Surrogate-model predictions

We ran surrogate HSE06 on the nearest-neighbour pair of one As atom in place of a host Si atom and the Mg-on-Si substitution in 4H-SiC [P63mc] and found that its binding energy (positive if they attract) (As_Si(+1) + Mg_Si(-2) → As_Si–Mg_Si(-1)) is 0.9 eV.

We ran ML-HSE06 on a complex of tin in place of one hafnium atom and an extra, interstitial hydrogen atom in monoclinic HfO2 and found that its complex binding energy for total charge -3 is -0.14 eV.

When a complex of As at a Ga site and an extra, interstitial Li atom in wurtzite GaN is calculated with ML-estimated HSE06, the binding energy (positive if they attract) (Fermi level at the conduction band's bottom) is 0.4 eV.

When the P_O-V_Si complex in α-quartz SiO2 is calculated with ML-HSE06, the binding energy of the complex formed via P_O(0) + v_Si(0) → P_O–v_Si(0) is 7.64 eV.

We ran ML-HSE06 on a single Se atom replacing O as a nearest neighbour of S at a site normally held by O in rutile TiO2 and found that its reaction energy gain for S_O(+4) + Se_O(0) → S_O–Se_O(+4) is 0.61 eV.

When interstitial H next to an extra, interstitial Li atom in zircon (ZrSiO4) is calculated with estimated HSE06 (remark: shallow levels aren't counted), the thermodynamic charge transition level (0/-2) from the valence band is 6.27 eV.

We ran ML-HSE06 on a nearest-neighbor pair of substitutional F on the O sublattice and Ag replacing an Al atom in theta-Al2O3 [C2/m] and found that its binding energy evaluated at mid-gap is 1.95 eV.

We ran ML-HSE06 on an extra F atom between lattice sites directly beside one Pd atom in place of a host Si atom in zinc-blende SiGe (an ordered alloy) and found that its binding energy at E_F = the valence band's top is 0.23 eV.